Compound; Space group; System; Functional; Remark; Result
tetragonal Ba3Ca11Ti12NiO40; P4/mmm; -; ML-r2SCAN; without LO-TO splitting; highest zone-center phonon 851 cm-1
orthorhombic Tm3AsS2; Immm; Tm hopping between interstitial positions, path: the easiest; ML-r²SCAN+rVV10 on a learned potential's paths; -; migration barrier 0.96 eV
Sb2Br5F5; C2/c; (110) surface, from the bulk band edges; ML-HSE06; -; ionization potential 8.36 eV
NaCl (100) (Fm-3m) deposited on RbLuSe2 (0001) (R-3m); -; -; ML-r²SCAN+rVV10 with HSE06 band edges; -; valence offset (film less substrate) -5.51 eV